Machine-learning estimates, not calculations

Ru2B3(10-10)/Ni3Se2(01-12) interface
functional: surrogate r²SCAN+rVV10
work per unit area to separate the interface into two free surfaces: 1.81 J/m²

NaCl(100)/ZnCl2(010) interface
functional: surrogate r²SCAN+rVV10
work per unit area to separate the interface into two free surfaces: 0.3 J/m²

GaSb(110)/La2Hf2O7(110) interface
functional: surrogate r²SCAN+rVV10
work per unit area to separate the interface into two free surfaces: 0.5 J/m²

TiN(001) on B-ended NbB2(0001) (aluminium diboride structure)
functional: surrogate r²SCAN+rVV10
remark: this method has passed no lab check, and failed one on pairs that react
reversible work per unit area to separate the interface into two free surfaces: 2.08 J/m²

Yb(110)/HfIr3(111) interface
functional: surrogate r²SCAN+rVV10
work per unit area to separate the interface into two free surfaces: 2.73 J/m²

hexagonal NbN(10-12)/V3Si(100) interface
functional: surrogate r²SCAN+rVV10
work per unit area to separate the interface into two free surfaces: 4.02 J/m²

Fm-3m Ir(111) on Fm-3m Li3Sb(100)
functional: surrogate r²SCAN+rVV10
remark: this method failed a lab check: work of separation
work per unit area to separate the interface into two free surfaces: 2.34 J/m²

Ag2F(10-10)/InP(110) interface
functional: surrogate r²SCAN+rVV10
remark: this method failed a lab check: work of separation
work per unit area to separate the interface into two free surfaces: 1.17 J/m²

cubic C(100)/Gd3GaO6(110) interface
functional: surrogate r²SCAN+rVV10
work per unit area to separate the interface into two free surfaces: 1.69 J/m²

P63/mmc Ti3Al(10-10) on Im-3m Fe(111)
functional: surrogate r²SCAN+rVV10
work per unit area to separate the interface into two free surfaces: 4.54 J/m²

Bi(0001) on PdCoO2(01−12)
functional: surrogate r²SCAN+rVV10
remark: this method has passed no lab check, and failed one on pairs that react
reversible work per unit area to separate the interface into two free surfaces: 0.76 J/m²

SrHfO3(010)/FeSe2(101) interface
functional: surrogate r²SCAN+rVV10
work per unit area to separate the interface into two free surfaces: 0.76 J/m²

NiMnSb(100)/IrO2(100) interface
functional: surrogate r²SCAN+rVV10
work per unit area to separate the interface into two free surfaces: 3.36 J/m²

CuScO2(10-10)/SrSe(100) interface
functional: surrogate r²SCAN+rVV10
work per unit area to separate the interface into two free surfaces: 0.46 J/m²

CdP2(100)/Si3Ge(112) [diamond structure (110)] interface
functional: surrogate r²SCAN+rVV10
work per unit area to separate the interface into two free surfaces: 1.39 J/m²

Na(100)/TiSe(10-10) interface
functional: surrogate r²SCAN+rVV10
work per unit area to separate the interface into two free surfaces: 0.68 J/m²